Machine-learning estimates, not calculations

Calculations on BaTe(100) on ZnTiO3(10-14) with ML-estimated r2SCAN+rVV10 yield an ideal work of separation of 0.7 J m⁻². With ML-estimated r2SCAN+rVV10, we obtain for Nb4AlC3(0001) on YCo5(11-21) an ideal work of separation of 4.3 J m⁻².